Estimated by a model fitted to DFT

{"compound": "hexagonal LaZn5(10-10) on bcc Nb(110)", "method": "ML-r2SCAN+rVV10", "work of separation [J m⁻²]": 3.08}
{"compound": "pyrochlore Bi2Ru2O7(111) on NaTl-type LiGa(111)", "method": "ML-r2SCAN+rVV10", "work of separation [J m⁻²]": 2.24}
{"compound": "ζ-Fe2N-structured V2C(110)/Hf(0001) interface", "method": "ML-r2SCAN+rVV10", "remark": "this method has passed no lab check, and failed one on pairs that react", "work of separation [J m⁻²]": 4.24}
{"compound": "rhombohedral ScAlCO(01-12) on α-ThSiO4(110)", "method": "ML-r2SCAN+rVV10", "work of separation [J m⁻²]": 0.98}
{"compound": "Pm-3m ThRh3(100) on Fddd InOF(101)", "method": "ML-r2SCAN+rVV10", "remark": "this method failed a lab check: work of separation", "work of separation [J m⁻²]": 2.06}
{"compound": "cubic Nb3Al2C(100) on tetragonal HfSiS(001)", "method": "ML-r2SCAN+rVV10", "work of separation [J m⁻²]": 1.65}
{"compound": "orthorhombic YGe(010) on cubic CdTe(100)", "method": "ML-r2SCAN+rVV10", "remark": "this method failed a lab check: work of separation", "work of separation [J m⁻²]": 1.14}
{"compound": "tetragonal SmSF(001) on cubic IrP3(100)", "method": "ML-r2SCAN+rVV10", "work of separation [J m⁻²]": 0.85}
{"compound": "cubic ScPd3(110) on double perovskite Ca3WO6(001)", "method": "ML-r2SCAN+rVV10", "remark": "this method failed a lab check: work of separation", "work of separation [J m⁻²]": 1.76}
{"compound": "fcc Pt(110) on rutile RuO2(100)", "method": "ML-r2SCAN+rVV10", "work of separation [J m⁻²]": 2.16}
{"compound": "Pt(001) on Ta2O5(111) (B-type pentoxide structure)", "method": "ML-r2SCAN+rVV10", "remark": "this method failed a lab check: a work of adhesion's change between two substrates", "work of separation [J m⁻²]": 1.03}
{"compound": "cubic LuMg(100) on cubic ZrO2(110)", "method": "ML-r2SCAN+rVV10", "remark": "this method failed a lab check: work of separation", "work of separation [J m⁻²]": 2.1}
{"compound": "cubic ZnGa2O4(100) on cubic GaAs(110)", "method": "ML-r2SCAN+rVV10", "work of separation [J m⁻²]": 1.75}
{"compound": "cubic YIr2(111) on cubic TbHg(110)", "method": "ML-r2SCAN+rVV10", "work of separation [J m⁻²]": 3.13}
{"compound": "hexagonal Ti2InN(0001) on trigonal Ti2O(01-11)", "method": "ML-r2SCAN+rVV10", "work of separation [J m⁻²]": 3.89}
{"compound": "Pnnm OsSb2(010) on F-43m AlSb(110)", "method": "ML-r2SCAN+rVV10", "work of separation [J m⁻²]": 1.4}